At the ML-r2SCAN level, amorphous La27As29S44 (remark: a learned potential made the glass) shows a static dielectric constant of 21.1.
At the ML-r2SCAN level, Y₇LaO₁₂ in C2/c shows a mean linear thermal expansion at 300 K of 6.7 ppm/K.
According to ML-r2SCAN+rVV10 with HSE06 band edges, trigonal CaCd₂P₂(0001) on top of cubic antiperovskite Ca₃PN(100) has a valence offset (film less substrate) of -0.44 eV.
According to ML-r2SCAN+rVV10, Sc₆H₇Br₇Cl₂ in Cmcm has a bulk modulus of 30.7 GPa.
At the ML-r2SCAN+rVV10 with HSE06 band edges level, the NiSi₂(111)/1L-antimonene junction (remark: this method failed a lab check) shows an electron barrier of 0.89 eV.
According to ML-r2SCAN+rVV10 with HSE06 band edges, orthorhombic GeAsSe(001) with a tetragonal W₂B(211) overlayer (remark: this method failed a lab check) has an electron barrier of 1.23 eV.
At the ML-HSE06 level, CdClBr in P3m1 shows an estimated band gap of 4.26 eV.
At the ML-DD-RSH-CAM level, titanium replacing tantalum in Ta₂BaO₆ in C2/m (remark: further charges may be stable) shows a transition level above valence band (0/-1) of 2.40 eV.
According to ML-r2SCAN with hybrid band edges, a Si channel with an a-Y₀.₆Si₀.₄O₁.₇ dielectric (remark: a learned potential made the glass; this method failed a lab check) has an electron barrier of 2.09 eV.
According to ML-r2SCAN, a neutral vacancy on the nitrogen sublattice in Zr₄ScN₅ in I4/m (in the nitrogen-rich limit) has a formation energy of 3.77 eV.
According to ML-r2SCAN+rVV10, TcPb₁₅Li₈Cs₈Cl₄₈ in P1 has a shear modulus of 8.6 GPa.
At the ML-HSE06 level, palladium replacing tin in SnMgAg₂S₄ in I4̄ (remark: further charges may be stable) shows a transition level above valence band (+1/0) of 0.25 eV.
At the ML-r2SCAN level, NiRe₂ZnThTb₅ in Pmm2 shows a plasma frequency of 2.52 eV.
At the ML-r2SCAN+rVV10 with HSE06 band edges level, gold replacing germanium in CdCu₂GeTe₄ in I4̄2m (at the chemical potential limit most favorable to the defect) (remark: further charges may be stable) shows a formation energy with Fermi level in mid gap of 1.40 eV.
At the ML-HSE06 level, ruthenium replacing aluminum in AlCd₂AgS₄ in I4̄2m (remark: further charges may be stable) shows a transition level above valence band (0/-1) of 2.04 eV.
At the ML-r2SCAN+rVV10 with HSE06 band edges level, cubic Lu₂Ti₂O₇(110) with a cubic TiW(100) [bcc (100)] overlayer (remark: this method failed a lab check) shows an electron barrier of 0.53 eV.
At the ML-r2SCAN level, SiO₂/HfO₂ (amorphous, oxide dipole layer with Dy/C = 75/25) (remark: a learned potential made the glass; this method failed a lab check; the HfO2 is largely crystalline) shows a threshold shift of -0.379 V.
According to ML-PBEsol, Th3P4-type La₃S₄ has a shear modulus of 29.8 GPa.
According to ML-r2SCAN+rVV10, S₀.₅₇Ge₀.₂₄Ag₀.₁₉ glass (remark: a learned potential made the glass) has a Young's modulus of 32.4 GPa.
At the ML-r2SCAN, quasi-harmonic to first order level, VN in Fm-3m shows a mean linear thermal expansion at 300 K by r2SCAN of 7.2 10⁻⁶/K.
At the ML-r2SCAN+rVV10 with HSE06 band edges level, Bi(0001) on LaAlO3(10−14) (rhombohedral perovskite structure) shows an electron barrier of 1.84 eV.
At the ML-HSE06+SOC level, the Ga₀.₈₁₂₅Al₀.₁₈₇₅N/Ga₀.₉₃₇₅In₀.₀₆₂₅N heterojunction on a (0001) AlN substrate (remark: this method failed a lab check) shows an electron barrier from the first layer into the second of -0.42 eV.
According to ML-r2SCAN, CoSc₂B₃ in Pnma has a bulk modulus of 172 GPa.
According to ML-r2SCAN, Sc10Ga4O21 in P31m has an electronic permittivity of 4.19.
According to ML-r2SCAN, Y₃Si₁₀Ni₁₂Ir₂Pt₂ in P3m1 has an estimated band gap of 0.00 eV.
At the ML-HSE06 level, Au₄HgCdO₈ in P2/c shows an estimated band gap of 2.32 eV.
According to ML-RPBE, the (0001) surface of Mg2Co2F in P63/mmc has an adsorption energy of H by RPBE of -0.18 eV.
At the ML-r2SCAN+rVV10 level, SnAg₅Se₅ in C2/m shows a formation energy of -0.15 eV per atom.
At the ML-r2SCAN+rVV10 level, P3121 BaZnO2(01-12) on Fd-3m Y2Ti2O7(100) (remark: this method failed a lab check) shows a work of separation of 1.85 J/m².
According to ML-r2SCAN+U, TlCoAsO4 in P21 has a formation energy of -1.37 eV per atom.
According to ML-r2SCAN with hybrid band edges, a 1L-WSe₂ channel with an a-B₂Hf₂O₇ dielectric (remark: a learned potential made the glass; this method failed a lab check) has an electron barrier of 1.74 eV.
According to ML-r2SCAN, W3ZnSi5 in Pnma has an estimated band gap of 0.00 eV.